1. Ga16In7RbO32 (C2/m, monoclinic): ML-r2SCAN shear modulus 47.3 GPa